ML-r²SCAN+rVV10 predicts that bilayer TiGeTe4 (remark: this method failed a lab check) has a W_sep of 0.35 J m-2.
ML-r²SCAN+rVV10 gives bilayer PtVS4 (remark: this method failed a lab check) a W_sep of 0.36 J m-2.
ML-r²SCAN+rVV10 predicts that bilayer BiAsS3 (remark: this method failed a lab check) has a W_sep of 0.28 J m-2.
ML-r²SCAN+rVV10 gives bilayer ZrO3 (remark: this method failed a lab check) a W_sep of 0.40 J m-2.